formula & space group & system & functional & remark & formation energy with Fermi level in mid gap [eV] \\
\hline
rhombohedral Sr$_{2}$LaNbO$_{6}$ & R3 & strontium-on-lanthanum antisite (SrLa), in the growth regime where the defect forms most readily & ML-r2SCAN with HSE06 band edges & further charges may be stable & -0.45 \\
ScBiO3 & Imm2 & Pb on Bi's site, in the growth that favours it most & ML-r2SCAN with HSE06 band edges & further charges may be stable & 0.03 \\
Rb2Cr2NpS6 & C2/m & Rb on Np's site, in the growth that favours it most & ML-r2SCAN with HSE06 band edges & further charges may be stable & 2.95 \\
tetragonal Nb$_{2}$Ir$_{2}$GaSb & I$\bar{4}$2d & tin on the antimony site (SnSb), in the growth regime where the defect forms most readily & ML-r2SCAN with HSE06 band edges & further charges may be stable & 0.15 \\
MgZnSi2O6 & C2/c & Mg vacancy, in the growth that favours it most & ML-r2SCAN with HSE06 band edges & further charges may be stable & 1.58 \\
PtNp2O6 & Pmna & O vacancy, in the growth that favours it most & ML-r2SCAN with HSE06 band edges & further charges may be stable & 2.06 \\
SrSCl & C2/m & Cl vacancy, in the growth that favours it most & ML-r2SCAN with HSE06 band edges & further charges may be stable & 1.60 \\
β-ZrNBr & - & selenium on the bromine site (SeBr), in the growth regime where the defect forms most readily & ML-r2SCAN+rVV10 with HSE06 band edges & further charges may be stable & 0.99 \\